Approximate values from a learned model for materials that may not exist (not first-principles results)

Pd₄Zn (I4/m) by ML-r2SCAN, quasi-harmonic to first order => mean linear thermal expansion at 300 K by r2SCAN 13.1 10⁻⁶/K